Machine-learning estimates (not simulated directly)

SnSiTe3 (space group P-31m, no. 162) was studied in ML-r2SCAN+rVV10, where its vibrational free energy (298 K) equals -51 meV/atom.
ordered CuBMo0.8W1.2O8 (space group C2/c, no. 15) was studied in ML-r²SCAN, where its distance to the next valence band equals 0.000 eV.
BiCrO3 (space group R-3c) (at 300 K) was studied in ML-r2SCAN+U, where its heat capacity weighted anharmonic linewidth percent of frequency equals 4.92.
Dy2AlBi3O9 (space group C2/m) was studied in ML-r²SCAN, where its density equals 9.1 g/cm³.
BaInCu2Al (space group I-4m2) was studied in ML-r²SCAN, where its Poisson ratio equals 0.330.
MgHfP2 (space group R-3m, no. 166) was studied in ML-r²SCAN, where its magnetic moment equals 0.000 μB per atom.
Bi2CaIrS6 (space group P2_1/c, no. 14) was studied in ML-r²SCAN, where its hydrostatic bulk modulus equals 49 GPa.
Zr4Co3Pd16 (space group Pm-3m, no. 221) was studied in ML-r²SCAN, where its wavelength (dip in reflectance) equals 569 nm.